Learned estimates of DFT results for known or invented materials (not calculations):

[ML-r²SCAN] Sn3OV [R-3]: vibrational free energy F_vib at T = 1000 K = -419 meV/atom
[ML-r²SCAN] CoLiLa3 [C2/m]: spectral reflectance R(λ) at 450 nm = 58.2 %
[ML-r2SCAN+rVV10] MgCu2GeTe4 [I-42m], at 300 K: C_V per unit volume = 1.42 MJ/(m³ K)
[ML-DD-r2SCANH with spin-orbit coupling] ZrBi2O4S [P4/mmm]: energy by which the lowest direct gap exceeds the band gap with the DD-r2SCANH functional = 0.476 eV
[ML-r2SCAN+rVV10 shifted to the HSE06 gap] Ba8As5Cl [I-4]: optical constant n at 589 nm = 3.63
[ML-r²SCAN] Ca8Rh2Bi [C2/m]: electronic density of states at the Fermi level N(E_F) = 0.521 per eV per atom
[ML-r²SCAN] Nb2O3 [Cc]: electronic density of states at the Fermi level N(E_F) = 0.148 per eV per atom
[ML-r²SCAN] WRh4Co2Nb14Zr [R3m]: spectral reflectance R(λ) at 550 nm = 64.1 %
[ML-r2SCAN+rVV10 with HSE06 band edges] cubic Li2S(111)/hexagonal WSe2(0001): ΔE_c (Li2S relative to WSe2) = 2.70 eV
[ML-r²SCAN] Zn5Rh6Ta [Cmmm]: interband ε_2 averaged over 800–2500 nm = 30.0
[ML-r²SCAN] LaRbP2O7 [P21/c]: phonon band center = 445 cm-1
[ML-r2SCAN with HSE06 band edges] Ag2CdZn3Ga2S8 [P1], Si on Ga's site, in the growth that favours it most (remark: further charges may be stable): E_form at the VBM (q = 0) = 1.62 eV
[ML-r²SCAN] Mo7Cu2Ag3 [R-3m]: sound velocity v_T (shear mode) = 2.53 km s⁻¹
[ML-r²SCAN] Ir3CoTc4 [Amm2]: interband ε_2 at 0.75 eV = 75
[ML-r²SCAN] Cs3RbHf2O6 [Ama2]: highest zone-centre LO frequency = 750 cm-1
[ML-r²SCAN] ZnRh3Mn2 [Cmmm]: interband ε_2 at 0.5 eV = 71